Surrogate-model predictions

- Cu(111)/Ni₃Ge(110) interface: ML-r²SCAN+rVV10 W_sep 3.7 J/m²
- CoSi₂(110)/CaCd₂P₂(0001) interface: ML-r²SCAN+rVV10 (remark: this method failed a lab check: work of separation) W_sep 1.3 J/m²
- Pm-3m ScPd3(111) on Fd-3m LaPt2(111): ML-r²SCAN+rVV10 W_sep 3.3 J/m²
- NbB₂(0001)/Ti₃Al(20-21) interface: ML-r²SCAN+rVV10 W_sep 5.8 J/m²